Surrogate-model predictions

Formula, Functional, Remark, Result
orthorhombic HfSi(001) on cubic VH2(111), ML-predicted r²SCAN+rVV10, -, work of interfacial separation 2.3 J m⁻²
cubic ZrMo2(100) on cubic PtAl(100), ML-predicted r²SCAN+rVV10, -, work of interfacial separation 3.4 J m⁻²
fcc Cu(111) on tetragonal AgInS2(101), ML-predicted r²SCAN+rVV10, this method failed a lab check: work of separation, work of interfacial separation 1.5 J m⁻²
β-W(111) on cubic V3Sn(111), ML-predicted r²SCAN+rVV10, -, work of interfacial separation 6.2 J m⁻²
B2 HoRh(110) on hexagonal VB2(10-11), ML-predicted r²SCAN+rVV10, -, work of interfacial separation 3.3 J m⁻²
cubic YH2(110) on cubic Nb3Pt(110), ML-predicted r²SCAN+rVV10, -, work of interfacial separation 2.7 J m⁻²
cubic Mo3Ge(100) on tetragonal W5Si3(100), ML-predicted r²SCAN+rVV10, -, work of interfacial separation 3.9 J m⁻²
hexagonal Ta2AlC(0001) on CsCl-type PrHg(110), ML-predicted r²SCAN+rVV10, -, work of interfacial separation 2.9 J m⁻²
tetragonal CuAl2(110) on L12 ThRh3(100), ML-predicted r²SCAN+rVV10, -, work of interfacial separation 5.9 J m⁻²
cubic CoSi2(111) on hexagonal Li3P(0001), ML-predicted r²SCAN+rVV10, this method failed a lab check: work of separation, work of interfacial separation 0.9 J m⁻²
fcc Co(110) on cubic RbCl(100), ML-predicted r²SCAN+rVV10, this method failed a lab check: work of separation, work of interfacial separation 0.4 J m⁻²
hexagonal Hf(10-10) on monoclinic As2Te3(001), ML-predicted r²SCAN+rVV10, this method failed a lab check: work of separation, work of interfacial separation 3.2 J m⁻²
P21/c Ba2TiO4(010) on 4H SiC(0001)B, ML-predicted r²SCAN+rVV10, -, work of interfacial separation 1.9 J m⁻²
hexagonal Ni3N(0001) on cubic HoTl(111), ML-predicted r²SCAN+rVV10, -, work of interfacial separation 3.3 J m⁻²
rhombohedral NiS(11-20) on MoSi2-type OsAl2(001), ML-predicted r²SCAN+rVV10, this method failed a lab check: work of separation, work of interfacial separation 2.4 J m⁻²
hexagonal MnAs(10-10) on cubic BaF2(111), ML-predicted r²SCAN+rVV10, this method failed a lab check: work of separation, work of interfacial separation 0.5 J m⁻²
orthorhombic TiGe2(010) on cubic LiZn(110), ML-predicted r²SCAN+rVV10, -, work of interfacial separation 1.8 J m⁻²
cubic LaCd(111) on body-centered tetragonal In(101), ML-predicted r²SCAN+rVV10, -, work of interfacial separation 1.8 J m⁻²
NiAs-type RhTe(10-11) on orthorhombic YGe(001), ML-predicted r²SCAN+rVV10, -, work of interfacial separation 1.9 J m⁻²
C15 NdMg2(111) on rhombohedral Y2C(0001), ML-predicted r²SCAN+rVV10, -, work of interfacial separation 1.8 J m⁻²
fcc Al(100) on hexagonal PdTe(10-10), ML-predicted r²SCAN+rVV10, -, work of interfacial separation 1.8 J m⁻²
marcasite-type CuSe2(010) on cubic CoSi2(111), ML-predicted r²SCAN+rVV10, -, work of interfacial separation 1.1 J m⁻²
Ce(001) on HfO2(101) (tetragonal zirconia structure), ML-predicted r²SCAN+rVV10, this method failed a lab check: a work of adhesion's change between two substrates, work of separation (WoS) 1.9 J m⁻²
orthorhombic Pd2B(010) on hexagonal Nb2AlC(10-10), ML-predicted r²SCAN+rVV10, -, work of interfacial separation 3.2 J m⁻²